ML estimates for real and hypothetical materials.

When Tl6CrTe3AsSe (Pmma) is calculated with ML-r²SCAN, the B0 is 25.1 GPa.
When Be37Si5As26 (C222) is calculated with ML-r²SCAN, the B0 is 87 GPa.
When Mg2FePdSe2O2 (P-4m2) is calculated with ML-r²SCAN, the B0 is 92 GPa.
When Sc2Ti3Si4 (Pnma) is calculated with ML-r²SCAN, the B0 is 127 GPa.
We ran ML-r²SCAN on Sr5Sm2Al2GeO13 (P4/mmm) and found that its B0 is 140 GPa.
When Nb3MnC (Cmcm) is calculated with ML-r²SCAN, the B0 is 181 GPa.
When Sr2Ru12P7 (Pmmm) is calculated with ML-r²SCAN, the B0 is 197 GPa.
When Ti5Al3 (P4/mmm) is calculated with ML-r²SCAN, the B0 is 115 GPa.
When MgNbB2 (P4/mmm) is calculated with ML-r²SCAN, the B0 is 147 GPa.
We ran ML-r²SCAN on InTaF3 (P-1) and found that its B0 is 25.2 GPa.
We ran ML-r²SCAN+rVV10 on Cs7AsTe2 (Cm) and found that its B0 is 11.3 GPa.
When Li2Zn2ThSiO4(AsO4)2 (C2/c) is calculated with ML-r²SCAN, the B0 is 107 GPa.
When ZrAsS (P4/nmm) is calculated with ML-r²SCAN+U+rVV10, the B0 is 121 GPa.
We ran ML-r²SCAN+rVV10 on CsEuS2 (C2) and found that its B0 is 34.2 GPa.
We ran ML-r²SCAN on fergusonite HoNbO4 and found that its B0 is 157 GPa.
When BiTi8O7 (Cmmm) is calculated with ML-r²SCAN, the B0 is 169 GPa.